Rough figures, taken from calculations and perturbed at random.

For the unrelaxed interfacial separation energy per unit area of the a-HfO$_2$–crystalline Ag interface (remark: a learned potential made the glass), approximate r2SCAN meta-GGA yields 0.62 J/m².
In this work, the pair binding energy (neutral pair from neutral constituents, energy cost of separating the pair) for the complex formed by Mg incorporated on the Si sublattice and F incorporated on the C sublattice (MgSi–FC) in 4H-carborundum at the approximate HSE06 hybrid DFT level is about 5.9 eV.
Q: What is the approximate r2SCAN (VASP, unrelaxed) change in electron Schottky barrier height for the S impurity occupying Si site 7 in layer 1 of an amorphous Ti$_{0.50}$Si$_{0.50}$ contact to Si (4 Ti and 3 Si neighbors, wide sample 2)? A: about -0.1 eV.
Approximate r2SCAN+rVV10 | Pnma SrCaSn(001) on Fd-3m C(111) | interfacial work of separation | 3.14 J/m²
Within approximate PBE0, the ε(0/−1) − E$_v$ for the complex formed by Mg incorporated on the B sublattice and C incorporated on the N sublattice (MgB–CN) in zinc-blende boron nitride comes to about 2.03 eV.
The approximate HSE06 hybrid DFT number for the energy to move the dopant from the silicon interior to the Si$_{0.75}$Ge$_{0.25}$ interior of Li in an interfacial interstitial site of the Si$_{0.75}$Ge$_{0.25}$/Si(001) heterostructure (impurity sheet density 1.69×10¹⁴ cm⁻²) (remark: the alloy is an ordered stand-in) is about -0.14 eV.
The approximate r2SCAN+rVV10 with HSE06 band edges number for the barrier height Φ$_{Bn}$ of tetragonal AgInS$_2$ (103) with an orthorhombic FeB (001) overlayer (remark: this method failed a lab check: a barrier's change between two metals on one substrate) is -0.06 eV.
With the approximate r2SCAN+rVV10 with HSE06 band edges functional, the E$_c$(BiI$_3$) - E$_c$(In$_2$Se$_3$-tet) for a bilayer with BiI$_3$ on top of In2Se3-tet works out to about -1.2 eV.
Modelling MgCl2 on MoS2 with approximate r2SCAN+rVV10 with HSE06 band edges, one finds that the E$_c$(MgCl$_2$) - E$_c$(MoS$_2$) is 2.39 eV.
Density functional theory with approximate r2SCAN+rVV10 with HSE06 band edges puts the barrier height Φ$_{Bn}$ for monoclinic Bi$_2$In$_4$S$_9$ (001) with a cubic ScAs (100) overlayer (remark: this method failed a lab check: a barrier's change between two metals on one substrate) at about 0.83 eV.
With exchange and correlation described by approximate HSE06 + SOC, the change in electron Schottky barrier height for Sb for Si in plane 3 (site 4, with 4 Si as neighbours) at a contact of amorphous Co0.50Si0.50 on Si, sample 2 is about -0.8 eV.
Evaluating the E$_v$(WSeTe) - E$_v$(SnS$_2$) for a bilayer with SnS$_2$ on top of WSeTe (remark: unreliable, as it has next to no gap; this method failed a lab check: barrier for holes) with approximate r2SCAN+rVV10 with HSE06 band edges gives about 2.0 eV.
According to approximate r2SCAN meta-GGA, the three-dimensional migration energy for C$_{i}$ migration in zinc-blende gallium monophosphide (F$\bar{4}$3m, cubic, doubly positive) equals 1.39 eV.
At the approximate r2SCAN meta-GGA level, the energy with respect to the main interfacial site when replacing indium in the first atomic layer of InP for Al substituting for Ga or In at the In$_{0.5}$Ga$_{0.5}$As/InP(001) interface (impurity sheet density 1.43×10¹⁴ cm⁻²) is about 0.09 eV.
In this work, the pair binding energy ((F$_{O}$–Si$_{La}$)$^{+2}$ formed from F$_{O}^{+1}$ + Si$_{La}^{+1}$, energy cost of separating the pair) for the complex formed by Si incorporated on the La sublattice and F incorporated on the O sublattice (SiLa–FO) in hexagonal lanthanum sesquioxide at the approximate PBE0 level is about -0.1 eV.
The approximate r2SCAN meta-GGA value of the energy to move the dopant from the germanium interior to the Si$_{0.5}$Ge$_{0.5}$ interior for S in place of Ge or Si at the interface of Si0.5Ge0.5 on Ge(001) (1.55×10¹⁴ per cm²) (remark: the alloy is an ordered stand-in) is about -0.2 eV.
Note on Ca migration by the interstitial mechanism in WSe2 (P63/mmc, bulk 2H, charge +2) (remark: r2SCAN's barrier changed by -0.26 eV from the smaller supercell to the larger, so it may not be converged in the cell's size): E$_{mig}$ within the (0 0 1) plane with approximate HSE06 hybrid DFT is about 1.25 eV.
With the approximate r2SCAN meta-GGA functional, the impurity energy difference (In$_{0.25}$Ga$_{0.75}$N bulk minus GaN bulk) for Be substituting for Ga or In at the In$_{0.25}$Ga$_{0.75}$N/GaN(0001) interface (impurity sheet density 2.85×10¹⁴ cm⁻²) works out to about -0.31 eV.
